Estimates for ideal, clean interfaces

compound; theory; remark; result
Cu2CdSiTe4(001) [I-42m] covered by ZnAl2Te4(100) [I-4]; surrogate r2SCAN+rVV10; -; work of separation (WoS) 0.31 J/m^2
Hf5Ge3(0001) [P6_3/mcm] covered by RhTe(10-11) [P6_3/mmc]; surrogate r2SCAN+rVV10; -; work of separation (WoS) 3.4 J/m^2
ZrS2(0001) [P-3m1] covered by NbSi2(0001) [P6_222]; surrogate r2SCAN+rVV10; this method failed a lab check: work of separation; work of separation (WoS) 0.88 J/m^2
P21/c Pd7Se2(001) on Pm-3m LaPd3(100); surrogate r2SCAN+rVV10; -; work of separation (WoS) 2.7 J/m^2
Pd(110) [Fm-3m] covered by Mo5Ge3(110) [I4/mcm]; surrogate r2SCAN+rVV10; -; work of separation (WoS) 4.06 J/m^2
Si(100) [Fd-3m] covered by Y2C3(100) [I-43d]; surrogate r2SCAN+rVV10; this method failed a lab check: work of separation; work of separation (WoS) 2.45 J/m^2
Sn(100) [I4_1/amd] covered by La(0001) [P6_3/mmc]; surrogate r2SCAN+rVV10; -; work of separation (WoS) 2.19 J/m^2
LaSF(101) [P4/nmm] covered by HgF2(110) [Fm-3m]; surrogate r2SCAN+rVV10; -; work of separation (WoS) 2.05 J/m^2
W(110) on top of CaSnO3(001); surrogate r2SCAN+rVV10; this method failed a lab check: a work of adhesion's change between two substrates; interfacial cleavage energy 3.23 J/m^2
Ir(001) on KCl(110) (rock salt structure); surrogate r2SCAN+rVV10; this method failed a lab check: a work of adhesion's change between two substrates; interfacial cleavage energy 0.65 J/m^2
MnIr(112) [P4/mmm] covered by TiGe2(111) [Fddd]; surrogate r2SCAN+rVV10; -; work of separation (WoS) 3.32 J/m^2
Au(111) on HfSi(111) (FeB structure); surrogate r2SCAN+rVV10; this method has passed no lab check, and failed one on pairs that react; interfacial cleavage energy 2.78 J/m^2
RbI(110) [Fm-3m] covered by TaB(010) [Cmcm]; surrogate r2SCAN+rVV10; this method failed a lab check: work of separation; work of separation (WoS) 0.58 J/m^2
Gd2Sn2O7(110) [Fd-3m] covered by BeSe(110) [F-43m]; surrogate r2SCAN+rVV10; -; work of separation (WoS) 1.04 J/m^2
Sc2Se3(001) [Fddd] covered by YH2(110) [Fm-3m]; surrogate r2SCAN+rVV10; this method failed a lab check: work of separation; work of separation (WoS) 1.34 J/m^2
AgScSe2(10-12) [P-3m1] covered by Ag3Sn(001) [Pmmn]; surrogate r2SCAN+rVV10; this method failed a lab check: work of separation; work of separation (WoS) 0.8 J/m^2
P-6m2 WC(11-20) on Fm-3m K2PtCl6(100); surrogate r2SCAN+rVV10; this method failed a lab check: work of separation; work of separation (WoS) 0.95 J/m^2
Ce(111) on top of NbC(001); surrogate r2SCAN+rVV10; this method has passed no lab check, and failed one on pairs that react; interfacial cleavage energy 2.5 J/m^2
CuPd(110) on HfO2(−111) (baddeleyite structure); surrogate r2SCAN+rVV10; this method failed a lab check: a work of adhesion's change between two substrates; interfacial cleavage energy 1.24 J/m^2
AgMg(110) on NaTaO3(010) (orthorhombic perovskite structure); surrogate r2SCAN+rVV10; this method failed a lab check: a work of adhesion's change between two substrates; interfacial cleavage energy 0.73 J/m^2
Pm-3m ZrRu(100) on R-3m Ba2PCl(10-14); surrogate r2SCAN+rVV10; this method failed a lab check: work of separation; work of separation (WoS) 2.19 J/m^2
Bi2O2Se(101) [I4/mmm] covered by TmTl(110) [Pm-3m]; surrogate r2SCAN+rVV10; this method failed a lab check: work of separation; work of separation (WoS) 1.88 J/m^2
Fm-3m Au(100) on P6222 NbSi2(0001); surrogate r2SCAN+rVV10; -; work of separation (WoS) 2.86 J/m^2
I4/mmm WSi2(101) on P-3m1 SiTe2(0001); surrogate r2SCAN+rVV10; -; work of separation (WoS) 1.16 J/m^2
Fd-3m LaPt2(111) on R-3c RhF3(01-12); surrogate r2SCAN+rVV10; this method failed a lab check: work of separation; work of separation (WoS) 4.44 J/m^2
TiB2(0001) [P6/mmm] covered by TaMoN(001) [P4/nmm]; surrogate r2SCAN+rVV10; -; work of separation (WoS) 3.9 J/m^2
Pnma Ir2Si(001) on Cmcm NiB(110); surrogate r2SCAN+rVV10; -; work of separation (WoS) 3.92 J/m^2
ZrSi2(001) [Cmcm] covered by Cu3Au(100) [Pm-3m]; surrogate r2SCAN+rVV10; -; work of separation (WoS) 3.13 J/m^2
Al3Sc(111) on top of PbWO4(101); surrogate r2SCAN+rVV10; this method failed a lab check: a work of adhesion's change between two substrates; interfacial cleavage energy 0.74 J/m^2
SrTiO3(110) [Pm-3m] covered by Sr2Ru3O10(10-1) [C2/m]; surrogate r2SCAN+rVV10; this method failed a lab check: work of separation; work of separation (WoS) 1.8 J/m^2
Pm-3n V3Si(110) on P63/mmc TiSe(10-10); surrogate r2SCAN+rVV10; -; work of separation (WoS) 3.08 J/m^2
Zr(0001) on top of Mo-terminated Mo3Si(001); surrogate r2SCAN+rVV10; this method has passed no lab check, and failed one on pairs that react; interfacial cleavage energy 4.1 J/m^2